{"formula": "Y8Cd7VO16", "sg": "C2/m, monoclinic", "xc": "ML-HSE", "estimated VBM–CBM gap [eV]": 0.0}
{"formula": "Ca9Sn12Ir4Rh2 (001) surface", "sg": "P21/m, monoclinic", "xc": "ML-RPBE", "OOH adsorption energy (RPBE) [eV]": 2.4}
{"formula": "SrZrGa2Br12", "sg": "P2/c, monoclinic", "xc": "ML-r²SCAN+rVV10", "E_f [eV/atom]": -1.4}
{"formula": "monolayer WSSe (Se side down) on Ni(100)", "xc": "ML-r²SCAN+rVV10 with HSE06 band edges", "remark": "this method failed a lab check", "Ec − EF at the interface [eV]": 1.0}
{"formula": "I4/mcm Ta5Si3(110) on F-43m GaP(110)", "xc": "ML-r²SCAN+rVV10 with HSE06 band edges", "remark": "this method failed a lab check", "Ec − EF at the interface [eV]": 1.3}
{"formula": "Ga4GeSb2Se", "sg": "I-42m", "case": "Sb on Ge's site", "xc": "ML-HSE", "remark": "further charges may be stable", "(+1/0) level relative to the valence band maximum [eV]": 0.8}
{"formula": "Ba4Y3CuBS9", "sg": "P212121", "case": "(010) surface, from the bulk band edges", "xc": "ML-r²SCAN", "E_vac − E_VBM [eV]": 3.2}
{"formula": "amorphous GeSbTeSe (atomic ratio Ge:Sb:Te:Se = 22:27:23:28)", "xc": "an ML model of a learned potential", "mass density [g cm⁻³]": 5.3}